{"compound": "Ba2Nd4AsS11", "space_group": "P1, triclinic", "method": "ML-r²SCAN and r²SCAN+rVV10", "static dielectric constant": 14.0}
{"compound": "AgAl3As2Te2", "space_group": "P-4m2, tetragonal", "system": "(111) facet", "method": "ML-r2SCAN meta-GGA", "ionization energy [eV]": 5.33}